Machine-learning estimates, not calculations

Calculations on a pair made of silver replacing boron and vanadium at an interstitial site in cubic boron monoarsenide with ML-HSE06 hybrid DFT yield a binding energy for (Ag$_{B}$-vanadium$_{i}$)$^{1-}$ formed from Ag$_{B}^{2-}$ + vanadium$_{i}^{1+}$ (isolated defects minus complex) of 1.59 eV.
With surrogate HSE06 hybrid DFT, we obtain for a pair made of beryllium replacing hafnium and lutetium replacing hafnium (BeHf–LuHf) in monoclinic hafnium dioxide (remark: shallow levels aren't counted) a (0/1+) CTL below the CBM of 5.08 eV.
Calculations on a pair made of silver replacing aluminum and vanadium at an interstitial site in theta-aluminium oxide with ML-predicted HSE06 hybrid DFT (remark: shallow levels aren't counted) yield a (1+/2+) CTL above the VBM of 0.28 eV.
With ML-estimated HSE06 hybrid DFT, we obtain for Ti on Hf's site next to W on Zr's site in HfZrO4 in Pc (an ordered alloy) (remark: shallow levels aren't counted) a (1+/2+) CTL above the VBM of 3.21 eV.